Task: estimate the ML-DFT-r2SCAN result for Sr$_{2}$Ag$_{3}$Ni$_{2}$ [C2/m, No. 12].
Answer: interband contribution to ε$_{2}$ at 2 eV 14.8